Estimates from a network trained on simulations for materials that may not exist.

compound	symmetry	case	method	result
ZnBeC$_{2}$N$_{4}$	R$\bar{3}$m, rhombohedral	-	ML-r2SCAN+rVV10	mean lattice thermal conductivity with one isotope of each element at 300 K by the Boltzmann equation in r2SCAN 6.6 W/(m K)
GdPSe	Pnma, orthorhombic	for T = 300 K	ML-DFT (r2SCAN)	isotopically pure lattice thermal conductivity 6.0 W/(m K)